Surrogate-model predictions

ML-r2SCAN+rVV10 gives a NbSi2(0001)/Pd(111) junction a work of separation of 4.87 J/m^2.
ML-r2SCAN+rVV10 gives a Ge2As2Te5(0001)/SiO2(001) (I-42d) junction a work of separation of 0.43 J/m^2.
ML-r2SCAN+rVV10 gives the interface between V(110) and Si-terminated Mo5Si3(110) (remark: this method has passed no lab check, and failed one on pairs that react) a work of separation of 4.87 J/m^2.
ML-r2SCAN+rVV10 predicts that a HfN(100)/RbBr(100) junction (remark: this method failed a lab check: work of separation) has a work of separation of 0.4 J/m^2.
ML-r2SCAN+rVV10 predicts that Fm-3m Ag(100) on Cmmm Ta5B6(010) has a work of separation of 2.84 J/m^2.
ML-r2SCAN+rVV10 predicts that the interface between Ta(110) and Pd2Si(0001) (remark: this method has passed no lab check, and failed one on pairs that react) has a work of separation of 4.08 J/m^2.
ML-r2SCAN+rVV10 predicts that a Ti(10-11)/Ag2SeO4(001) junction (remark: this method failed a lab check: work of separation) has a work of separation of 6.93 J/m^2.
ML-r2SCAN+rVV10 predicts that a MgTe2O5(001)/MnS(100) junction has a work of separation of 0.59 J/m^2.
ML-r2SCAN+rVV10 gives a Sc3InN(110)/GeF2(011) junction (remark: this method failed a lab check: work of separation) a work of separation of 2.67 J/m^2.
ML-r2SCAN+rVV10 gives a V3Ge(100)/SrO(100) junction (remark: this method failed a lab check: work of separation) a work of separation of 1.33 J/m^2.
ML-r2SCAN+rVV10 gives Pnnm PtGe2(010) on P4/mmm PdHg(101) a work of separation of 1.94 J/m^2.
ML-r2SCAN+rVV10 predicts that a Ti3InN(110)/VNi3(001) junction has a work of separation of 4.44 J/m^2.